# Surrogate-model predictions for materials that may not exist

[ML-r2SCAN+rVV10] NiAl (110)/ZrS₂ monolayer junction: work per unit area to rigidly separate the interface = 0.89 J m⁻²
[ML-r²SCAN] In₂ScSi in #63: bulk modulus B0 = 72 GPa
[ML-GGA-PBEsol] PdCr₆N₄ in #162: electron-phonon resistivity at 300 K = 108 micro-ohm cm
[ML-HSE06 with spin–orbit coupling] junction between Al₀.₁₂₅Ga₀.₈₇₅As₀.₄₃₇₅Sb₀.₅₆₂₅ and In₀.₃₁₂₅Al₀.₄₃₇₅Ga₀.₂₅As on a (001) In₀.₅₆₂₅Al₀.₄₃₇₅As substrate (remark: this method failed a lab check): valence-band offset (first layer minus the second layer) = 0.55 eV
[ML-r²SCAN] non-crystalline AlTaSiOx (Al:Ta:Si = 42:32:26) (remark: a learned potential made the glass): ΔEf = -2.99 eV/atom
[ML-r²SCAN] largely disordered LaBa on amorphous Al2O3 with 2 O/nm² between them (remark: a learned potential made the glass): unrelaxed Wad = 3.14 J m⁻²
[ML-r²SCAN] BAl2ScN4 in I-4: r2SCAN electronic dielectric constant = 5.19
[ML-r2SCAN+rVV10] ReRbBr₄ in #61: CBM effective mass = 19.8 m_0
[ML-RPBE] Sc₆GeBRh in #139, (001) surface plane: ΔE_N (RPBE) = -2.51 eV
[ML-r2SCAN+U+rVV10] Co₂CO₃Cl₂ in #11: CBM effective mass = 32 m_0
[an ML model of a dielectric-dependent hybrid with spin–orbit coupling] junction between β-(InₓSc₁₋ₓ)₂O₃ (x = 0.125) and β-AlGaO₃ on a (010) β-Al₀.₅Ga₁.₅O₃ substrate (remark: this method failed a lab check): conduction-band offset (second layer minus the first layer) = -0.15 eV
[ML-r²SCAN] Zr2Rh on CdS(10-10): interface energy per unit area = -0.96 J m⁻²